# Values estimated by a neural network for known or invented materials

amorphous Al₂Ti₂O₇ on a 4H-SiC substrate
functional: ML-r2SCAN with hybrid band edges
remark: a learned potential made the glass; this method failed a lab check
CBM of Al₂Ti₂O₇ relative to 4H-SiC: -0.03 eV

FeCo7H16 (P1), (1-10) surface, from the bulk band edges
functional: ML-r2SCAN+U
ionization potential: 4.96 eV

Ba₂CrFe₃TeO₁₁ (P6̄m2, hexagonal)
functional: ML-r2SCAN+U
K0: 127 GPa

Rb4Ra2Tm3Mg4Al5O20 (P-1)
functional: ML-r²SCAN
remark: 4f levels left out
estimated band-gap energy: 4.46 eV

LaLuO₃–PbTiO₃ heterointerface, pseudomorphic on SrZrO₃(001)
functional: an ML model of a dielectric-dependent hybrid+SOC
remark: this method failed a lab check
CBM of PbTiO₃ relative to LaLuO₃: -3.62 eV

CuSc₃O₆ (copper scandium oxide) (P1̄, triclinic)
functional: ML-r²SCAN
me*: 2.58 m_e

MgSe (magnesium selenide) (Cmmm, orthorhombic)
functional: ML-r2SCAN+rVV10
modulus of elasticity in shear: 36.2 GPa

a-Ge–Sb–Te–Se (22 at.% Ge, 19 at.% Sb, 21 at.% Te and 38 at.% Se)
functional: an ML model of a learned potential
density (d): 5.02 g/cm^3

Li₅MnVO₈ (lithium manganese vanadium oxide) (Cmcm, orthorhombic), vacant lithium site, optimal growth conditions for forming the defect
functional: ML-r2SCAN with HSE06 band edges
remark: further charges may be stable
midgap formation energy: 1.41 eV

Ni₃Si contact on diamond(100)
functional: ML-r²SCAN
interface energy per unit area: 3.82 J/m2

KSbO₃ (Pm3̄m, cubic)
functional: ML-HSE
estimated band-gap energy: 1.42 eV

amorphous gallium magnesium oxide (Mg/(Ga+Mg) = 0.14)
functional: ML-r²SCAN
remark: a learned potential made the glass
estimated bandgap with tail states: 3.16 eV

a-Si-Al-O-N (cation ratio Si:Al = 83:17, N/(N+O) = 0.3)
functional: ML-r2SCAN+rVV10
remark: a learned potential made the glass
per-atom formation energy: -2.33 eV/atom

amorphous Cr37Ti32Ba31 oxide
functional: ML-r²SCAN
remark: a learned potential made the glass
total dielectric constant (electronic + ionic): 15.6

LaPS₄ (I4₁/acd, tetragonal), substitutional magnesium on the lanthanum site
functional: ML-r2SCAN+rVV10 with HSE06 band edges
remark: further charges may be stable
charge-state transition level (+1/0) referenced to the VBM: 0.73 eV

Cu4SiP8 (Imm2)
functional: ML-r2SCAN+rVV10
me*: 0.41 m_e